Estimated by a model fitted to DFT

At the surrogate HSE06 level, Re on Ga's site next to Te on N's site in wurtzite GaN (remark: shallow levels aren't counted) shows a +2/+1 level relative to the VBM of 1.81 eV.
According to ML-predicted HSE06, interstitial Li immediately neighbouring Ag substituting for W in tungstenite (WS2) (P63/mmc) (remark: shallow levels aren't counted) has a -1/-2 charge-state transition energy above the VBM of 0.84 eV.
According to estimated HSE06, a W atom occupying a Hf site beside substitutional La on the Hf sublattice in polar orthorhombic HfO2 (remark: shallow levels aren't counted) has an energy of the -1/-2 transition above the valence band top of 4.91 eV.
According to ML-predicted HSE06, interstitial N directly beside C substituting for O in α-SnO (P4/nmm) has a binding energy of the +4 complex of 2.62 eV.
At the ML-predicted HSE06 level, As on Ga's site next to interstitial Cl in zinc-blende GaAs (remark: shallow levels aren't counted) shows a transition level below conduction band (0/-1) of 0.41 eV.
At the estimated HSE06 level, F on O's site next to interstitial Ni in rutile GeO2 (remark: shallow levels aren't counted) shows a distance of the +2/+1 level below the conduction band of 1.3 eV.
According to ML-r2SCAN, Au-site Te with an adjacent Au vacancy in Au (Fm-3m) (fcc) has a migration barrier of 0.84 eV.
According to surrogate HSE06, Pd interstitial [0] in AlAs (F-43m) (zinc-blende) has an activation energy for migration of 0.46 eV.
According to ML-estimated HSE06, a complex of the P_Si substitutional defect and a vacancy left by a missing Si atom at nearest-neighbour separation in 4H-SiC (P63mc) has a binding energy when E_F lies at the conduction band's bottom of 1.92 eV.
According to surrogate HSE06, Ni substituting for Al beside substitutional Cd on the Al sublattice in wurtzite AlN has a reaction energy gain for Cd_Al(-1) + Ni_Al(-2) → Cd_Al–Ni_Al(-3) of -0.81 eV.
According to ML-predicted HSE06, one Au atom in place of a host Si atom paired with the B-on-Ge substitution at nearest-neighbour distance in SiGe, ordered as zinc blende (the real alloy is random) (remark: shallow levels aren't counted) has an energy of the -1/-2 transition above the valence band top of 0.72 eV.
According to ML-estimated HSE06, one Cu atom in an interstitial position paired with the As-on-Si substitution at nearest-neighbour distance in alpha-quartz SiO2 (remark: shallow levels aren't counted) has a distance of the +3/+2 level below the conduction band of 7.39 eV.